At the ML-DFT (r2SCAN) level, W<sub>2</sub>Rh<sub>3</sub>Pt<sub>3</sub> (Pm, No. 6) shows a bare plasma frequency ω<sub>pl</sub> of 3.34 eV.